{"compound": "IrPd2Au", "space_group": "R-3m", "method": "ML-r2SCAN meta-GGA", "electronic density of states at the Fermi level N(E_F) [per eV per atom]": 1.07}
{"compound": "Al2Cu2CoNiTi2", "space_group": "P-4m2", "method": "ML-r2SCAN meta-GGA", "wavelength at the reflectance minimum [nm]": 526}